Estimates for ideal, clean interfaces

crystal, method, remark, work of separation [J/m²]
trititanium aluminide (10-10)/MgB9N(0001), surrogate r²SCAN+rVV10, this method failed a lab check: work of separation, 4.48